Machine-learning estimates, not calculations

Formula, Space group, Case, Method, Remark, Result
monoclinic HfO₂, "P2₁/c, no. 14", Cuᵢ-Mnᵢ associate, ML-predicted HSE06, shallow levels aren't counted, trap level Et − Ev (−2/0) 5.07 eV
wurtzite GaN, "P6₃mc, no. 186", "As–vacancy pair moving on the N sublattice, q = +3", ML-estimated r2SCAN, -, migration barrier 3.05 eV